# A fitted model's guesses for possibly hypothetical materials (not simulated directly)

Within ML-r²SCAN, Y3Si5/3C-SiC(001) is found to have a specific interface energy γ_i of 1.9 J/m^2.

Within ML-r²SCAN, CoAl/CdZnTe2(001) is found to have a specific interface energy γ_i of 1.3 J/m^2.

Within ML-r²SCAN, Y2C/AlP(001) is found to have a specific interface energy γ_i of -0.9 J/m^2.

Within ML-r²SCAN, HfSi2/InAs(110) is found to have a specific interface energy γ_i of 0.5 J/m^2.

Ni3Sb/CdSe(000-1) was studied in ML-r²SCAN, where its specific interface energy γ_i equals 0.6 J/m^2.

Within ML-r²SCAN, AuGa/ZnS(110) is found to have a specific interface energy γ_i of 0.8 J/m^2.

Within ML-r²SCAN, ZrNi2Ga/AlN(0001) is found to have a specific interface energy γ_i of 1.7 J/m^2.

Ni2In3/O-terminated diamond(001) was studied in ML-r²SCAN, where its specific interface energy γ_i equals -1.9 J/m^2.

Within ML-r²SCAN, PtBi/3C-SiC(001) is found to have a specific interface energy γ_i of 0.8 J/m^2.

Within ML-r²SCAN, ZrCr2/Ga2AsSb(001) is found to have a specific interface energy γ_i of 0.0 J/m^2.

YIr2/F-terminated diamond(001) was studied in ML-r²SCAN, where its specific interface energy γ_i equals -2.1 J/m^2.

Y/ZnO(000-1) was studied in ML-r²SCAN, where its specific interface energy γ_i equals -7.1 J/m^2.

Within ML-r²SCAN, ZrGa/ZnSe(001) is found to have a specific interface energy γ_i of -0.3 J/m^2.

WB2/Ge(111) was studied in ML-r²SCAN, where its specific interface energy γ_i equals 1.7 J/m^2.

C49-TiSi2/InAlP2(110) was studied in ML-r²SCAN, where its specific interface energy γ_i equals 0.9 J/m^2.

YNi on AlGaN2(10-10) was studied in ML-r²SCAN, where its specific interface energy γ_i equals -0.4 J/m^2.

PdSi/GaN(000-1) was studied in ML-r²SCAN, where its specific interface energy γ_i equals 1.2 J/m^2.

Within ML-r²SCAN, Ta2Si/AlGaAs2(001) is found to have a specific interface energy γ_i of 1.4 J/m^2.

Within ML-r²SCAN, Ti2Cu3/BP(110) is found to have a specific interface energy γ_i of 0.4 J/m^2.

Within ML-r²SCAN, Sc3In on Ga2AsSb(110) is found to have a specific interface energy γ_i of -1.3 J/m^2.

HfRu/Ge(111) was studied in ML-r²SCAN, where its specific interface energy γ_i equals 1.0 J/m^2.

ZrVSi/ZnO(0001) was studied in ML-r²SCAN, where its specific interface energy γ_i equals -2.8 J/m^2.

NiB/InP(001) was studied in ML-r²SCAN, where its specific interface energy γ_i equals 0.9 J/m^2.

Within ML-r²SCAN, Cr3Ge on AlP(001) is found to have a specific interface energy γ_i of 1.7 J/m^2.

Mo3Os on CdZnTe2(001) was studied in ML-r²SCAN, where its specific interface energy γ_i equals 1.5 J/m^2.

SnP3/SiGe(001) was studied in ML-r²SCAN, where its specific interface energy γ_i equals 0.5 J/m^2.

Hf3Si2/CdS(10-10) was studied in ML-r²SCAN, where its specific interface energy γ_i equals -0.1 J/m^2.

CuGa2/Cd2SeTe(110) was studied in ML-r²SCAN, where its specific interface energy γ_i equals 0.6 J/m^2.

ZrRuSi/GaAs(110) was studied in ML-r²SCAN, where its specific interface energy γ_i equals 0.8 J/m^2.

Eu/6H-SiC(000-1) was studied in ML-r²SCAN, where its specific interface energy γ_i equals 1.0 J/m^2.

Within ML-r²SCAN, MoN/InAlAs2(001) is found to have a specific interface energy γ_i of -2.6 J/m^2.

Within ML-r²SCAN, ZrAl3/AlGaN2(0001) is found to have a specific interface energy γ_i of 0.8 J/m^2.